Estimated by a model fitted to DFT

- Pm-3m NdZn(111) on P6/mmm ThIr5(0001): estimated r2SCAN+rVV10 work per unit area to separate the interface into two free surfaces 4.68 J m-2